formula  functional  remark  work of separation [J/m2]
Ni(111) on ZrO2-ended BaZrO3(001) (cubic perovskite structure)  ML-r2SCAN+rVV10  this method failed a lab check  1.4